MgAs2 (I4122, #98), temperature: 300 / ML-r2SCAN+rVV10 / Tr(κ_L)/3 of the isotopically pure material at 300 K (BTE, r2SCAN functional) 7.5 W/m-K
GdScO3 (R-3c, #167) / ML-r2SCAN, quasi-harmonic to first order / r2SCAN-calculated average linear thermal expansivity at T = 300 K 7.8 10⁻⁶/K
Li2Cd3In12GeAs8Se12 (P21/c) / ML-r2SCAN+rVV10 (remark: without LO-TO splitting) / highest Γ-point phonon frequency 327 cm⁻¹
ordered Cs0.5Na0.5Se (Pmc21, #26) / ML-r2SCAN and r2SCAN+rVV10 / ε_∞ 4.18